Estimates for ideal, clean interfaces

| compound | method | remark | result |
|---|---|---|---|
| cubic HfRu (110) with a tetragonal CuAl2 (110) overlayer | ML-predicted r2SCAN+rVV10 | - | separation work 3.36 J m-2 |
| cubic InSb (110) with a cubic NaI (110) overlayer | ML-predicted r2SCAN+rVV10 | - | separation work 0.48 J m-2 |
| orthorhombic Ti9Se2 (010) with a cubic YNi2 (110) overlayer | ML-predicted r2SCAN+rVV10 | - | separation work 3.06 J m-2 |
| tetragonal Co2B (101) with a tetragonal VNi3 (001) overlayer | ML-predicted r2SCAN+rVV10 | - | separation work 5.65 J m-2 |
| trigonal SrZn2As2 (10-11) with a cubic NbO (100) overlayer | ML-predicted r2SCAN+rVV10 | this method failed a lab check: work of separation | separation work 1.25 J m-2 |
| Pna21 ZnCl2(010) on F-43m TiPtSn(110) | ML-predicted r2SCAN+rVV10 | - | separation work 1.25 J m-2 |
| orthorhombic LaOS (201) with a cubic PdAs2 (100) overlayer | ML-predicted r2SCAN+rVV10 | this method failed a lab check: work of separation | separation work 0.88 J m-2 |
| cubic SrZrO3 (110) with a cubic PaIr3 (100) overlayer | ML-predicted r2SCAN+rVV10 | this method failed a lab check: work of separation | separation work 1.95 J m-2 |
| rhombohedral Sr3P2O8 (01-12) with a monoclinic NbSb2 (20-1) overlayer | ML-predicted r2SCAN+rVV10 | this method failed a lab check: work of separation | separation work 0.49 J m-2 |
| Fm-3m Pd(100) on P-6m2 ZrTe(10-11) | ML-predicted r2SCAN+rVV10 | - | separation work 3.73 J m-2 |
| tetragonal Nb5Se4 (110) with a W (110) (Pm-3n) overlayer | ML-predicted r2SCAN+rVV10 | - | separation work 2.77 J m-2 |
| Im-3m W(111) on I4/mcm Ir3Si(001) | ML-predicted r2SCAN+rVV10 | - | separation work 5.98 J m-2 |
| tetragonal Ba2Nb5O9 (001) with an orthorhombic TiGe2 (010) overlayer | ML-predicted r2SCAN+rVV10 | - | separation work 1.26 J m-2 |
| monoclinic Te2O5 (100) with a cubic Cu3Au (111) overlayer | ML-predicted r2SCAN+rVV10 | this method failed a lab check: work of separation | separation work 1.65 J m-2 |
| Im-3m Cs(110) on R-3c GaF3(01-12) | ML-predicted r2SCAN+rVV10 | this method failed a lab check: work of separation | separation work 1.25 J m-2 |
| rhombohedral RbDyS2 (10-14) with a cubic Yb (111) overlayer | ML-predicted r2SCAN+rVV10 | this method failed a lab check: work of separation | separation work 1.21 J m-2 |
| orthorhombic Ag3Sn (100) with a tetragonal In (101) overlayer | ML-predicted r2SCAN+rVV10 | - | separation work 1.28 J m-2 |
| tetragonal NbGa3 (101) with a monoclinic NbSb2 (10-1) overlayer | ML-predicted r2SCAN+rVV10 | - | separation work 2.46 J m-2 |
| orthorhombic ScGe2 (010) with an orthorhombic HfGe2 (001) overlayer | ML-predicted r2SCAN+rVV10 | - | separation work 2.25 J m-2 |
| Os (0001) on TeO2 (101) | ML-predicted r2SCAN+rVV10 | this method failed a lab check: a work of adhesion's change between two substrates | ideal work of separation (W_sep) 1.13 J m-2 |
| Fm-3m CaF2(110) on Pnma SrIn2O4(001) | ML-predicted r2SCAN+rVV10 | - | separation work 1.13 J m-2 |
| tetragonal AlInP2 (001) [zincblende (100)] with a tetragonal Ga2AsP (001) [zincblende (100)] overlayer | ML-predicted r2SCAN+rVV10 | - | separation work 2.8 J m-2 |
| TiO2 (101) (I4_1/amd) with a TaN (11-20) (P-6m2) overlayer | ML-predicted r2SCAN+rVV10 | this method failed a lab check: work of separation | separation work 2.84 J m-2 |
| Cmcm Zr3AlN(010) on P63/mmc Ti2InN(10-10) | ML-predicted r2SCAN+rVV10 | - | separation work 2.06 J m-2 |
| cubic Na3OCl (100) with a tetragonal Rb2HgO2 (001) overlayer | ML-predicted r2SCAN+rVV10 | - | separation work 0.38 J m-2 |
| trigonal BeF2 (10-11) with a tetragonal WSi2 (001) overlayer | ML-predicted r2SCAN+rVV10 | this method failed a lab check: work of separation | separation work 1.01 J m-2 |
| cubic CaTe (100) with an orthorhombic BeO2H2 (001) overlayer | ML-predicted r2SCAN+rVV10 | - | separation work 0.86 J m-2 |
| hexagonal MgTe (10-10) with a cubic BaF2 (111) overlayer | ML-predicted r2SCAN+rVV10 | - | separation work 0.81 J m-2 |
| Li (110) on SnO2 (110) | ML-predicted r2SCAN+rVV10 | this method failed a lab check: a work of adhesion's change between two substrates | ideal work of separation (W_sep) 2.66 J m-2 |
| Ag (111) on Ti2N (110) | ML-predicted r2SCAN+rVV10 | this method has passed no lab check, and failed one on pairs that react | ideal work of separation (W_sep) 2.44 J m-2 |
| trigonal CaMg2Bi2 (0001) with a tetragonal Mo3B2 (110) overlayer | ML-predicted r2SCAN+rVV10 | this method failed a lab check: work of separation | separation work 1.98 J m-2 |
| orthorhombic Ga (111) with a cubic HoHg (100) overlayer | ML-predicted r2SCAN+rVV10 | - | separation work 2.67 J m-2 |